Surrogate-model predictions

When rhombohedral Bi(01-12) on a hexagonal LaZn5(10-10) substrate is calculated with ML-predicted r2SCAN+rVV10, the W_sep is 1.69 J/m2.
When Pm-3m TiRe(111) on Pm-3m MgPd(110) is calculated with ML-predicted r2SCAN+rVV10, the W_sep is 3.09 J/m2.
We ran ML-predicted r2SCAN+rVV10 on hexagonal Mo2GaC(0001) on a cubic LaPt2(110) substrate and found that its W_sep is 3.78 J/m2.
When cubic CoSi(111) on a TiSi2(001) (Fddd) substrate is calculated with ML-predicted r2SCAN+rVV10, the W_sep is 4.17 J/m2.
When Pm-3n Nb3Au(111) on Fm-3m Cu(110) is calculated with ML-predicted r2SCAN+rVV10, the W_sep is 4.08 J/m2.
We ran ML-predicted r2SCAN+rVV10 on P6/mmm YSi2(10-10) on Fm-3m NaCl(100) (remark: this method failed a lab check: work of separation) and found that its W_sep is 0.3 J/m2.
We ran ML-predicted r2SCAN+rVV10 on Ir(111) on YSi(010) (CrB structure) (remark: this method has passed no lab check, and failed one on pairs that react) and found that its W_sep is 3.5 J/m2.
When Fm-3m LiBr(100) on P63mc GaN(11-20) is calculated with ML-predicted r2SCAN+rVV10, the W_sep is 1.27 J/m2.
When pyrite-type PdSb2(110) on an orthorhombic RuSb2(010) substrate is calculated with ML-predicted r2SCAN+rVV10 (remark: this method failed a lab check: work of separation), the W_sep is 1.57 J/m2.
When P63/mcm Hf5Ge3(10-10) on F-43m AlP(110) is calculated with ML-predicted r2SCAN+rVV10 (remark: this method failed a lab check: work of separation), the W_sep is 2.61 J/m2.
We ran ML-predicted r2SCAN+rVV10 on hexagonal AlN(10-10) on a cubic LaP(100) substrate and found that its W_sep is 1.11 J/m2.
When cubic PdCu3(110) on an orthorhombic ThS2(100) substrate is calculated with ML-predicted r2SCAN+rVV10 (remark: this method failed a lab check: work of separation), the W_sep is 1.63 J/m2.
We ran ML-predicted r2SCAN+rVV10 on tetragonal PtS(101) on a rhombohedral InSe(0001) substrate and found that its W_sep is 0.27 J/m2.
We ran ML-predicted r2SCAN+rVV10 on delafossite PtCoO2(01-12) on a rhombohedral Sb2Te3(0001) substrate (remark: this method failed a lab check: work of separation) and found that its W_sep is 0.67 J/m2.
When P4/mmm MnPt(101) on Pm-3m BaMoO3(100) is calculated with ML-predicted r2SCAN+rVV10, the W_sep is 2.16 J/m2.
We ran ML-predicted r2SCAN+rVV10 on P4/mmm PdHg(111) on F-43m AlSb(110) (remark: this method failed a lab check: work of separation) and found that its W_sep is 1.66 J/m2.
We ran ML-predicted r2SCAN+rVV10 on α-W(110) on an orthorhombic LaGaO3(100) substrate (remark: this method failed a lab check: work of separation) and found that its W_sep is 2.4 J/m2.
When rhombohedral Ga3PO7(11-20) on a cubic CaO(100) substrate is calculated with ML-predicted r2SCAN+rVV10, the W_sep is 1.6 J/m2.
When Pm-3m SrTiO3(110) on F-43m ErAuSn(110) is calculated with ML-predicted r2SCAN+rVV10, the W_sep is 1.67 J/m2.
We ran ML-predicted r2SCAN+rVV10 on Pm-3m Fe4N(111) on Fd-3m LaPt2(111) and found that its W_sep is 3.04 J/m2.
When fcc Cu(111) on an orthorhombic RuB2(100) substrate is calculated with ML-predicted r2SCAN+rVV10, the W_sep is 3.32 J/m2.
We ran ML-predicted r2SCAN+rVV10 on α-Al(100) on a trigonal SrZn2P2(10-11) substrate (remark: this method failed a lab check: work of separation) and found that its W_sep is 0.75 J/m2.
We ran ML-predicted r2SCAN+rVV10 on hexagonal Li3As(0001) on a trigonal MgBr2(0001) substrate and found that its W_sep is 0.26 J/m2.
When Fm-3m TiN(100) on F-43m ZrCoBi(100) is calculated with ML-predicted r2SCAN+rVV10 (remark: this method failed a lab check: work of separation), the W_sep is 2.03 J/m2.